Estimated by a model fitted to DFT

- P4/mmm MnPt(001) on Pnma GdScO3(001): surrogate r2SCAN+rVV10 (remark: this method failed a lab check: work of separation) work of separation 2.04 J/m²
- Pm-3m TmAu(110) on P4/mbm Hf3Si2(100): surrogate r2SCAN+rVV10 work of separation 2.82 J/m²
- Ir3Si4 (100) on ZrPtGe (100): surrogate r2SCAN+rVV10 work of separation 4.09 J/m²
- RbSmSe2 (0001) on Bi2Te3 (0001): surrogate r2SCAN+rVV10 work of separation 0.32 J/m²
- Ta3AlC2 (0001) on GeS (100): surrogate r2SCAN+rVV10 (remark: this method failed a lab check: work of separation) work of separation 2.72 J/m²
- CuAl (001) on SrHfO3 (010): surrogate r2SCAN+rVV10 (remark: this method failed a lab check: work of separation) work of separation 1.8 J/m²
- Sn (100) on BaNbO3 (111): surrogate r2SCAN+rVV10 work of separation 2.22 J/m²
- Ta3Al2C (100) on TiB2 (10-12): surrogate r2SCAN+rVV10 work of separation 4.34 J/m²
- cubic CdS (110) on BaPbO3 (100): surrogate r2SCAN+rVV10 work of separation 1.24 J/m²
- Ti4O5 (001) on HfRu (110): surrogate r2SCAN+rVV10 work of separation 2.81 J/m²
- Cu3TaSe4 (100) on SrBr2 (001): surrogate r2SCAN+rVV10 work of separation 0.42 J/m²
- RbDyO2 (10-14) on Rb2S (110): surrogate r2SCAN+rVV10 work of separation 0.49 J/m²